Values estimated by a neural network for real and hypothetical materials:

ML-DFT (r2SCAN) predicts that SrRh4Pd2 in P42/mnm, tetragonal has a lightness (L*) of 85.8.
ML-DFT (r2SCAN) gives BaNi3Ga2 in P6/mmm, hexagonal an imaginary part of the relative permittivity at 633 nm of 11.8.
ML-r2SCAN + SOC predicts that Li3InSb2 in P42/mnm, tetragonal has a spin-splitting parameter α of the valence band of 0.0000 eV Å.
ML-hybrid DFT (HSE06) gives Ga4GeS4 in Pa-3, cubic a bandgap calculated with spin–orbit coupling (SOC) of 2.88 eV.
ML-DFT (r2SCAN) predicts that CaIrTaSb2 in I-4m2, tetragonal has a K/G of 4.28.
ML-DFT (r2SCAN) predicts that CaLaRhAl2 in C2/m, monoclinic has a volume-normalised absorption cross-section of a small spherical particle in water over 400–700 nm of 22.1 μm²/μm³.
ML-r2SCAN shifted to the HSE06 gap gives Rb2Pd3MnO6 in R-3m, rhombohedral an α at 589 nm (direct transitions only) of 0.5 per μm.
ML-DFT (r2SCAN) predicts that CaY2Ga3Rh3 in R3m, rhombohedral has a mean sound velocity vm of 2.31 km s⁻¹.
ML-DFT (r2SCAN) gives Li7Mg7TiCu7Sn7W3 in P63mc, hexagonal a V/N of 16.8 Å³ per atom.
ML-DFT (r2SCAN) gives Cr5Fe2SbSeS8 in P-1, triclinic an energy advantage of parallel spin alignment over the best alternative arrangement of -92 meV per magnetic atom.
ML-DFT (r2SCAN) predicts that LaTeS in P4/nmm, tetragonal has a magnetization M of 0.000 μB/atom.
ML-DFT (r2SCAN) predicts that EuAl(BO3)2 in R-3, rhombohedral has a combined IR intensity of all vibrational modes of 9887 km/mol.